Predictions of a model fitted to DFT for known or invented materials

ML-r²SCAN run on Ga2NbScTaTb (F-43m, no. 216) finished: ρ_calc = 8.7 g/cc
ML-r2SCAN shifted to the HSE06 gap run on PuGeO3 (C2/c) finished: direct optical absorption onset E_onset at 10 μm⁻¹ = 2.1 eV